These notes report only estimates from a machine-learned model of what the named methods would give, not calculations or measurements. Some random noise has been added.

The value we adopt for the ML-HSE06 pairing energy (positive if bound) for neutral pair from neutral constituents of a defect pair of chromium in an interstitial position and substitutional barium on the germanium site in zincblende Si0.5Ge0.5 (ordered alloy) is about 2.2 eV.
Here the interfacial dopant segregation energy for Al substituting for Ge at an interface site in the TiSi/Ge (110) stack (remark: an idealized interface) is given by ML-r2SCAN as about -0.87 eV.
With ML-r2SCAN, the segregation energy (final minus initial energy as the dopant leaves the semiconductor interior for the best interface site) for a single F interstitial at the interface of Si (001) with an overlayer of V2H (remark: an idealized interface) is -1.5 eV.
If you need the energy of segregation (dopant at the optimal interface site minus dopant in the semiconductor) for the H interstitial placed at the BaSi-on-Si (001) interface (remark: an idealized interface), ML-r2SCAN gives about -1.4 eV.
The ML-HSE06 functional places the binding energy (neutral pair from neutral constituents, energy cost of separating the pair) for a substitutional Na impurity neighboring Pt at an interstitial site (Na_{Si}–Pt_{i}) in diamond cubic Si at 3.0 eV.
Within ML-r2SCAN+rVV10, the work of separation after relaxation for an overlayer of Au (111) on CoSi (110) with 2/3 ML of S at the buried interface (remark: this method has passed no lab check, and failed one on pairs that react) comes to about 0.5 J m⁻².
The dopant segregation energy (best interface site relative to the semiconductor interior, negative if the interface is preferred) obtained with ML-r2SCAN for Cl at an interstitial site at an interface site in the Pt3Si/SiGe (001) stack (remark: an idealized interface) is -1.58 eV.
Note that the ML-HSE06 binding energy (positive if they attract) (between neutral defects) for a complex of a Na interstitial and Na at the Ge position in zinc-blende Si₀.₅Ge₀.₅ (ordered alloy phase) is about 1.99 eV.
Here the binding energy (positive if they attract) (between neutral defects) for C on Te's site next to interstitial Cr in ZnTe (F-43m) is given by ML-HSE06 as 3.5 eV.
Here the binding energy (positive if they attract) (between neutral defects) for the carbon–nickel complex (C<sub>i</sub>–Ni<sub>W</sub>) in 2H-tungsten disulfide is given by ML-HSE06 as 2.02 eV.
ML-r2SCAN | C at a site normally held by Si at the Si (001) face beneath a layer of PtGe (MnP type) (remark: an idealized interface) | segregation energy (negative when the best interface site is more stable than a site inside the semiconductor) | about -1.2 eV
Based on ML-HSE06, the pair binding energy (neutral pair from neutral constituents, energy cost of separating the pair) for Mg on Sr's site next to Se on O's site in tetragonal SrTiO3 (I4/mcm) is estimated at 1.8 eV.
